Machine-learning estimates for materials that may not exist.

When Zn4Sb2B [Fd-3m, No. 227] is calculated with ML-r2SCAN meta-GGA, the mean interband ε2 from 800 to 2500 nm is 23.

We ran ML-r2SCAN meta-GGA on ZnCdS2 [Pna21] and found that its vibrational free energy (298 K) is -17 meV/atom.

When Y(SeO3)F [P21/m] is calculated with ML-r2SCAN meta-GGA, the predicted least direct gap with spin-orbit coupling is 4.6 eV.

We ran ML-r2SCAN with HSE06 band edges on F-terminated diamond(110) covered by HfRh (remark: this method failed a lab check) and found that its hole barrier is 4.6 eV.

When Ge3SbAs4 [Cmmm] is calculated with ML-r2SCAN meta-GGA, the cohesive energy with spin-orbit coupling is 3.1 eV/atom.

We ran ML-r2SCAN meta-GGA on La2Rh3Au4 [R-3m, No. 166] and found that its cohesive energy with spin-orbit coupling is 4.8 eV/atom.

When LaCoAl5O10 [P21/c] is calculated with ML-r2SCAN+U shifted to the HSE06 gap, the birefringence at long wavelengths is 0.019.

When amorphous Sb63Ge9Te28 is calculated with ML-r2SCAN+rVV10 (remark: a learned potential made the glass), the mean bond length is 2.86 Å.

When Sr2Ir3AuGe4 [P-4m2, No. 115] is calculated with ML-r2SCAN meta-GGA, the plasmonic quality −ε1/ε2 at 633 nm is 0.7.

We ran ML-r2SCAN+rVV10 shifted to the HSE06 gap on RbHTl2Cl8 [I-4] and found that its refractive index at 589 nm (across c) is 1.9.

We ran ML-r2SCAN+U shifted to the HSE06 gap on ZnMnF6 [C2/m, No. 12] and found that its refractive index at long wavelengths is 1.7.

We ran ML-r2SCAN meta-GGA on Hf6VSb2 [P-62m] and found that its lowest plasmon is 18 eV.